These calculated values have been blurred a little, so none is exact

quartz (SiO2) in P3221, substitutional Sn on the Si site in the first coordination shell of one O atom in an interstitial position / approximate HSE06 / (+2/+1) level measured from the valence band maximum 0.66 eV
monoclinic ZrO2, F on O's site next to Ga on Zr's site / approximate HSE06 / ε(+1/0) referenced to the valence band edge 0.44 eV
polar orthorhombic HfO2, nearest-neighbor pair of substitutional La on the Hf sublattice and La replacing a Hf atom / approximate HSE06 (remark: the host may rearrange around La_Hf–La_Hf(+1)) / +1/0 thermodynamic level (from VBM) 0.57 eV
HfZrO4 in Pc, Mg at a Hf site next to Ti on the Hf site, an ordered alloy / approximate HSE06 / energy of the 0/-2 transition above the valence band top 1.01 eV
α-Al2O3, Mg at an Al site beside substitutional Mg on the Al sublattice / approximate HSE06 (remark: the host may rearrange around Mg_Al–Mg_Al(+2)) / transition level above valence band (+2/+1) -0.41 eV
4H-SiC, P on Si's site next to a vacancy of C / approximate HSE06 / E(+3/+2) − E_VBM 0.55 eV
bixbyite In2O3, Sn on In's site next to a vacancy of In / approximate HSE06 (remark: the host may rearrange around Sn_In–v_In(+1)) / transition level above valence band (+1/-2) 1.45 eV
monoclinic Ga2O3, Ga vacancy / approximate HSE06 (remark: v_Ga(+2) can rearrange into a lower defect; the host may rearrange around v_Ga(+2); v_Ga(+1) can rearrange into a lower defect; the host may rearrange around v_Ga(+1); v_Ga can rearrange into a lower defect) / +2/+1 level, VBM-referenced 0.22 eV
zinc-blende GaAs, Cu on Ga's site next to Si on As's site / approximate HSE06 (remark: Cu_Ga–Si_As can rearrange into a lower defect) / E(-2/-3) − E_VBM 1.79 eV
diamond cubic Si, Ga on Si's site next to interstitial Ni / approximate HSE06 / transition level above valence band (0/-1) 0.93 eV
BN in F-43m, single O atom replacing N directly beside substitutional C on the B site / approximate HSE06 / location of ε(+2/+1) above the valence band edge 2.24 eV